# A fitted model's guesses (not simulated directly)

crystal	functional	remark	modulus of elasticity [GPa]
amorphous Si64Al36 oxynitride with 63% N	ML-r²SCAN+rVV10	a learned potential made the glass	198
glassy silicon phosphorus oxynitride (P/(Si+P) = 0.24, N/(N+O) = 0.45)	ML-r²SCAN+rVV10	a learned potential made the glass	138
amorphous As89Ti11 oxynitride with 15% N	ML-r²SCAN+rVV10	a learned potential made the glass	53
amorphous Ni58B27Ti12Nb3 oxide	ML-r²SCAN+rVV10	a learned potential made the glass	91
glassy Sr₀.₆₅Al₀.₁₄Mg₀.₁₃Ta₀.₀₈O₁.₁₉	ML-r²SCAN+rVV10	a learned potential made the glass	67
non-crystalline Co₀.₈₂W₀.₁Mo₀.₀₈	ML-r²SCAN	a learned potential made the glass; the modulus is about 15% above a fully relaxed glass's	173
glassy As₀.₂₈Sb₀.₂₇Se₀.₄₅	ML-r²SCAN+rVV10	a learned potential made the glass	19.7
amorphous Zn58Si28Hf14 oxide	ML-r²SCAN+rVV10	a learned potential made the glass	92
non-crystalline Fe₀.₅₁Zr₀.₃₂Cu₀.₁₇	ML-r²SCAN	a learned potential made the glass; the modulus is about 15% above a fully relaxed glass's	99
amorphous As47Ag8S45	ML-r²SCAN+rVV10	a learned potential made the glass	23.6
glassy Si₀.₆₇Mg₀.₂₃Zr₀.₁O₁.₇₇	ML-r²SCAN+rVV10	a learned potential made the glass	80
amorphous In44Sb8Se18Te30	ML-r²SCAN+rVV10	a learned potential made the glass	32.4
glassy Si-H-N (23 at.% H and 11 at.% N, balance Si, 2.243 g/cm3)	ML-r²SCAN+rVV10	a learned potential made the glass	98
glassy Te₀.₅₄Si₀.₄₁Ti₀.₀₅O₂	ML-r²SCAN+rVV10	a learned potential made the glass	53
amorphous Bi26Si29Hf19Te26	ML-r²SCAN+rVV10	a learned potential made the glass	41.2
glassy Hf₀.₉₈Ti₀.₀₂O₂	ML-r²SCAN+rVV10	a learned potential made the glass	151
amorphous Al66Sr27La7 oxide	ML-r²SCAN+rVV10	a learned potential made the glass	91
glassy Al₀.₅₁Hf₀.₂₆Si₀.₂₃O₁.₇₄₅	ML-r²SCAN+rVV10	a learned potential made the glass	126
amorphous As39Zn61	ML-r²SCAN+rVV10	a learned potential made the glass	54
glassy titanium yttrium oxynitride (Y/(Ti+Y) = 0.32, N/(N+O) = 0.3)	ML-r²SCAN+rVV10	a learned potential made the glass	136
glassy zirconium silicon oxynitride (Si/(Zr+Si) = 0.36, N/(N+O) = 0.2)	ML-r²SCAN+rVV10	a learned potential made the glass	124
amorphous Co67Ge33 oxide	ML-r²SCAN+rVV10	a learned potential made the glass	85
non-crystalline Fe₀.₅₁Co₀.₂₁Ta₀.₀₆B₀.₂₂	ML-r²SCAN	a learned potential made the glass; the modulus is about 15% above a fully relaxed glass's	183
glassy Ta₀.₇₉Si₀.₂₁O₂.₄	ML-r²SCAN+rVV10	a learned potential made the glass	84